Estimates, from a fitted model

# ML-estimated room-temperature thermal conductivity [W/(m K)]; ML-estimated Debye temperature θ_D [K]
Ge0.88Tl0.12, 11 270
Cd0.24Mn0.76Te, 2.1 150
RbBiTe2, 0.68 160
YBiS2O, 2.0 240
NaY0.5Lu0.5F4, 3.4 370
LiTe2Bi, 0.70 170
TeO [Pnma, #62], 4.1 220
Sb3Pt [P-421m], 4.8 240
NaZnTe3Bi, 0.52 150
CaPbO3, 2.8 380
GaOBr, 4.6 230
SnTe2S6, 1.3 200
Li0.8Ag0.2GaSe2, 1.9 240
NbCu3Se0.71S3.29, 2.9 290
Nb2BaS6, 1.5 250
In0.82Ga0.18P, 14 320